Neural-network predictions for real and hypothetical materials (not first-principles results).

Task: estimate the ML-r²SCAN result for Au2Bi deposited on diamond(110).
Answer: interface energy 4.39 J/m²

Task: estimate the ML-r²SCAN result for GaZrSbO6 (space group P42nm) (remark: without LO-TO splitting).
Answer: highest zone-center phonon frequency 789 cm⁻¹

Task: estimate the ML-r2SCAN+rVV10 result for an orthorhombic Te2SO7(110)/Y2Se3(001) [Pnma] junction (remark: this method failed a lab check).
Answer: work of separation 0.96 J/m²

Task: estimate the ML-r2SCAN+rVV10 result for glassy Sn42Sb21Se37 (remark: a learned potential made the glass).
Answer: density 5.69 g/cm³

Task: estimate the ML-HSE result for strontium metaphosphate (SrP2O6) (space group R32, rhombohedral).
Answer: formation energy -2.59 eV per atom

Task: estimate the ML-r²SCAN result for Mo3W/a-HfO2 (remark: a learned potential made the glass; this method failed a lab check).
Answer: effective work function 3.83 eV

Q: What does ML-r²SCAN give for Sr10As2Se7(001) surface (space group Pnnm, orthorhombic) (from the bulk band edges)?
A: The ionization potential is 3.11 eV.

Q: What does ML-r2SCAN with HSE06's shift give for amorphous Fe48Hf36Al16 oxynitride with 13% N (remark: a learned potential made the glass; this method failed a lab check)?
A: The estimated Tauc gap is 3.80 eV.

Q: What does ML-r²SCAN give for Li3B6O10Cl (space group R3m, rhombohedral) (T/K = 300)?
A: The isotopically pure lattice thermal conductivity is 5.7 W/(m K).

Q: What does ML-r²SCAN give for zinc indium gallium nitride (Zn6InGa2N5) (space group P6_3/mmc, hexagonal)?
A: The estimated band gap is 0.00 eV.

Task: estimate the ML-r2SCAN+rVV10 result for the (10-1) surface of C17H13NO2 (space group P21).
Answer: ionization potential 5.22 eV

Q: What does ML-r²SCAN give for a (100)-oriented surface of UCuZn2 intermetallic (space group P2_1/m, monoclinic)?
A: The work function is 3.87 eV.

Q: What does ML-HSE give for Cr3LaCa2Ba2Si4O18 (space group P-1, triclinic)?
A: The estimated band gap is 4.51 eV.

Q: What does ML-r2SCAN+rVV10 give for C4Tl4Na2O6 (space group C2, monoclinic)?
A: The shear modulus is 10.0 GPa.

Task: estimate the ML-r2SCANh result for C13H15ClO (space group P-1).
Answer: electronic permittivity 2.73

Task: estimate the ML-HSE result for Cd2Re2O7 (space group Fd-3m).
Answer: estimated band gap 0.00 eV

Task: estimate the ML-r²SCAN result for a neutral strontium monovacancy (VSr) in Sr2Pd3Bi3 intermetallic (space group Immm, orthorhombic) (strontium chemical potential at its upper limit).
Answer: formation energy 2.82 eV

Q: What does ML-DD-RSH-CAM give for interstitial niobium (Nb_i) in calcium metaniobate (CaNb2O6) (space group Fm-3m, cubic) (remark: further charges may be stable)?
A: The transition level above valence band (+1/0) is 3.79 eV.

Task: estimate the ML-r2SCAN+rVV10 result for ML PdS2/HfN(100).
Answer: unrelaxed work of separation 3.61 J/m²

Task: estimate the ML-r²SCAN result for TiTa2O6 (space group P-1).
Answer: estimated band gap 0.07 eV

Q: What does ML-r²SCAN give for the Sn–Zn antisite pair in zinc tin oxide (Zn3Sn2O7) (space group Cmcm, orthorhombic) (charge: 0)?
A: The energy to exchange two nearby atoms is 0.42 eV.

Q: What does ML-HSE give for Rh2SrB2N (space group Amm2, orthorhombic)?
A: The estimated band gap is 0.00 eV.

Task: estimate the ML-r2SCAN+U+rVV10 result for platinum titanium bromide (PtTiBr4) (space group Cm, monoclinic).
Answer: formation energy -0.94 eV per atom

Q: What does ML-r²SCAN give for a (11-23)-oriented surface of actinium chromium nitride (AcCrN3) (space group R3c, rhombohedral)?
A: The surface energy is 1.23 J/m².